Approximate values from a learned model for materials that may not exist (not calculations).

ML-r2SCAN+SOC run on Ga2TeS6 in P213 finished: linear spin-splitting coefficient of the conduction band = 0.147 eV Å
ML-r2SCAN+SOC run on In1 Na4 S8 Y3 in R-3m, no. 166 finished: linear spin-splitting coefficient of the conduction band = 0.000 eV Å
ML-r2SCAN+SOC run on Ca3 Se4 Sr1 in Cmmm, no. 65 finished: linear spin-splitting coefficient of the conduction band = 0.000 eV Å
ML-r2SCAN+SOC run on Cr2 Cs3 Rb1 S8 in P2₁, no. 4 finished: linear spin-splitting coefficient of the conduction band = 0.057 eV Å
ML-r2SCAN+SOC run on Ca1 K1 P1 in P4/nmm, no. 129 finished: linear spin-splitting coefficient of the conduction band = 0.000 eV Å
ML-r2SCAN+SOC run on Se4 Sn1 Sr3 in Pmn2₁, no. 31 finished: linear spin-splitting coefficient of the conduction band = 0.249 eV Å
ML-r2SCAN+SOC run on C₁₇H₁₆BrNO₃S in P-1, no. 2 finished: linear spin-splitting coefficient of the conduction band = 0.000 eV Å
ML-r2SCAN+SOC run on KSrVO4 in Pnma finished: linear spin-splitting coefficient of the conduction band = 0.000 eV Å
ML-r2SCAN+SOC run on Cd1 I5 K2 Rb1 in I4/mcm, no. 140 finished: linear spin-splitting coefficient of the conduction band = 0.000 eV Å
ML-r2SCAN+SOC run on Cr2 In2 Na3 S9 Sm1 in P1, no. 1 finished: linear spin-splitting coefficient of the conduction band = 0.061 eV Å
ML-r2SCAN+SOC run on Ag2 K3 Na1 Sb2 in Pm, no. 6 finished: linear spin-splitting coefficient of the conduction band = 0.143 eV Å
ML-r2SCAN+SOC run on Bi1 I3 O13 Si3 in I4₁22, no. 98 finished: linear spin-splitting coefficient of the conduction band = 0.335 eV Å